Surrogate-model predictions for materials that may not exist (not simulated directly)

At the ML-HSE06 level, BaPb2IF5 (P4/nmm) shows an estimated band gap Eg of 3.78 eV.
At the ML model of the study of adsorption in HSE06+D4 (starting from r²SCAN's structures) level, the (011) face of FeInGaO4 (Imma, No. 74) shows an adsorption energy ΔE_O calculated with HSE06+D4 of 1.24 eV.
At the ML-r²SCAN+rVV10 level, the neutral sulfur vacancy (V(S)) in Ca4SnSe4S (C2/m, No. 12) (sulfur-rich environment) shows a ΔEf of 4.88 eV.
According to ML-r²SCAN+rVV10, a CaO (100)/Sc2O3 (100) stack (remark: this method failed a lab check) has a separation work of 1.34 J/m^2.
At the ML-r2SCAN level, a BaSi6 contact to 4H-SiC (0001) shows an interfacial energy of 1.25 J/m^2.
According to ML-r²SCAN with HSE06's shift, a-Lu0.48Mg0.38Al0.14Ox (remark: a learned potential made the glass; this method failed a lab check) has an estimated Eg (Tauc) of 4.94 eV.
At the ML-r²SCAN+rVV10 level, GeNbO3F (P21/c, No. 14) shows a conduction-band effective mass of 2.09 m0.
At the ML-r2SCAN level, the (0001) face of PdIn2Be3 (P-3m1, No. 164) shows an electron work function of 4.32 eV.
At the ML-r²SCAN+rVV10 level, an As2Te3 (001)/W2N (001) [I41/amd] stack (remark: this method failed a lab check) shows a separation work of 1.85 J/m^2.
According to ML-r2SCAN, Er7Zr4Al14Fe14C10 (Pm, No. 6) (remark: 4f levels left out) has an estimated band gap Eg of 0.00 eV.
According to ML-r²SCAN with HSE06 band edges, a ZrNi contact to c-BN (001) (remark: this method failed a lab check) has an Ec − EF at the interface of 3.44 eV.
According to ML-r²SCAN+rVV10 with HSE06 band edges, R-3m CdCl2(0001) on Pm-3m BaZrO3(110) has a VBO (CdCl2 − BaZrO3) of -2.05 eV.